Machine-learning estimates, not calculations

film of Xe (110) (Fm-3m) on CdGeAs2 (100) (I-42d); ML-estimated r²SCAN+rVV10; work of separation (WoS) 0.16 J/m^2
Re (0001)/N-terminated ε-TaN-structured TaN (11−21); ML-estimated r²SCAN+rVV10 (remark: this method has passed no lab check, and failed one on pairs that react); interfacial cleavage energy 3.55 J/m^2